ML-r2SCAN gives Zr$_{4}$SrBa$_{3}$O$_{11}$Te (P4/nmm, tetragonal) a heat of formation of -3.4 eV atom⁻¹.
ML-r2SCAN predicts that the Ru(Hg) alloy at 650 K has a grain boundary segregation free energy of -0.9 eV.
ML-r2SCANh gives Sr3Ac2UN6 (P321) an electronic part of the relative permittivity (ε$_{el}$) of 6.4.
ML-r2SCAN+rVV10 predicts that Rb$_{2}$PdTe$_{2}$ (rubidium palladium telluride) (Immm, orthorhombic) has a heat of formation of -0.9 eV atom⁻¹.
ML-r2SCAN, quasi-harmonic to first order gives CaIn$_{3}$Ge$_{4}$ (calcium indium germanide) (P$\bar{3}$m1, trigonal) an average linear CTE at room temperature (r2SCAN) of 12 ×10⁻⁶ K⁻¹.
ML-r2SCAN predicts that the (111) surface of Ti6MnRh5 (Cmmm) has an electron work function of 3.8 eV.
ML-r2SCAN+rVV10 predicts that Ir(001) on BeAl2O4(100) (olivine structure) (remark: this method failed a lab check) has a separation work of 2.0 J/m2.
ML-r2SCAN predicts that Ca2SeS (R-3m) (remark: without LO-TO splitting) has a highest-frequency Γ mode without LO–TO splitting of 273 cm-1.
ML-r2SCAN gives the (112) surface of gallium vanadate (GaVO$_{4}$) (I4$_{1}$/a, tetragonal) a surface energy per unit area of 0.6 J/m2.
ML-r2SCAN+rVV10 with HSE06 band edges gives RuAl(110) on YAlO$_{3}$(100) a Schottky barrier Φ$_{n}$ of 3.3 eV.
ML-r2SCAN gives non-crystalline Co$_{0.63}$Ni$_{0.21}$Y$_{0.16}$ (remark: a learned potential made the glass) a density (d) of 7.7 g cm⁻³.
ML-r2SCAN gives cesium zirconate (Cs$_{2}$ZrO$_{3}$) (P2$_{1}$2$_{1}$2$_{1}$, orthorhombic) (temp. 300 K) a lattice thermal conductivity without isotope scattering of 0.7 W m-1 K-1.
ML-r2SCAN gives the (010) surface of LaAgSe$_{2}$ (lanthanum silver selenide) (P2$_{1}$2$_{1}$2$_{1}$, orthorhombic) (from the bulk band edges) a VBM depth below vacuum of 5.8 eV.
an ML model of a dielectric-dependent hybrid+SOC gives an AgNbO$_{3}$/Ba$_{0.5}$Ca$_{0.5}$Sn$_{0.75}$Ti$_{0.25}$O$_{3}$ heterostructure (substrate: SrZrO$_{3}$(001)) (remark: this method failed a lab check) a conduction-band offset (Ba$_{0.5}$Ca$_{0.5}$Sn$_{0.75}$Ti$_{0.25}$O$_{3}$ minus AgNbO$_{3}$) of 1.2 eV.
ML-r2SCAN+rVV10 with HSE06 band edges gives Cu(111) on SiO2(001) (α-cristobalite structure) a Schottky barrier Φ$_{n}$ of 3.4 eV.
ML-r2SCAN+rVV10 predicts that glassy B$_{0.76}$H$_{0.21}$Mo$_{0.03}$ (ρ = 1.881 g/cm³) (remark: a learned potential made the glass) has a Young modulus of 187 GPa.
ML-r2SCAN+rVV10 with HSE06 band edges gives Cmmm Ta5B6(010) on Fddd BaAu2P4(011) (remark: this method failed a lab check) a Schottky barrier Φ$_{n}$ of 0.3 eV.
ML-r2SCAN with HSE06 band edges gives VCoSi/GaAs(001) (remark: this method failed a lab check) a Schottky barrier Φ$_{n}$ of 0.7 eV.
ML-r2SCAN+rVV10 with HSE06 band edges gives MnF$_{2}$(100) [P4$_{2}$/mnm] on top of Rb$_{2}$O(110) [Fm$\bar{3}$m] a valence-band offset (MnF$_{2}$ minus Rb$_{2}$O) of -2.0 eV.
ML-r2SCAN+rVV10 predicts that the (11-1) surface of K3NbAs2Pt3O14 (C2/c) has a VBM depth below vacuum of 4.7 eV.
ML-r2SCAN predicts that Ti6Ir5Ge (C2/m) has a plasma energy of 2.4 eV.
ML-r2SCAN predicts that Pt$_{9}$Pd$_{3}$Ni$_{3}$Zn$_{4}$Ta$_{2}$Hf$_{3}$ (Pmmm, orthorhombic) has a bulk elastic modulus of 213 GPa.
ML-r2SCAN gives IrAu$_{7}$ intermetallic (P$\bar{6}$m2, hexagonal) an average linear thermal expansion coefficient at room temperature of 15 ×10⁻⁶ K⁻¹.
ML-r2SCAN+rVV10 predicts that a neutral tellurium vacancy defect in Na$_{8}$As$_{2}$Te (Immm, orthorhombic) (tellurium-rich environment) has an E$_{form}$ of 4.0 eV.
ML-r2SCAN+rVV10 predicts that CsNaHgBr$_{4}$ (cesium sodium mercury bromide) (P2$_{1}$/m, monoclinic) has a predicted E$_{g}$ of 2.6 eV.
ML-r2SCAN+rVV10 gives Gd3BiN (P63/mmc) a predicted E$_{g}$ of 0.0 eV.
ML-r2SCAN+rVV10 gives ML ZrS$_{3}$ supported on TaS$_{2}$ a rigid work of separation of 0.3 J/m2.
ML-r2SCAN predicts that the amorphous HfSiO$_{4}$/crystalline TaZrN$_{2}$ interface, with 4.5 O/nm² at the interface (remark: a learned potential made the glass; this method failed a lab check) has an effective work function of 4.6 eV.
ML-r2SCAN+rVV10 gives monolayer MoTe2 on Pd(100) a rigid work of separation of 1.7 J/m2.
ML-r2SCAN predicts that a neutral oxygen vacancy defect in NaB$_{3}$SeO$_{7}$ (P2$_{1}$/c, monoclinic) (oxygen-rich environment) has an E$_{form}$ of 3.3 eV.
ML-r2SCAN+D3 gives glassy S$_{0.59}$Ga$_{0.32}$Si$_{0.09}$ (remark: a learned potential made the glass) a ΔE$_{f}$ of -0.7 eV atom⁻¹.
ML-r2SCAN and r2SCAN+rVV10 predicts that W3SeO8 (P-1) has a static dielectric constant of 24.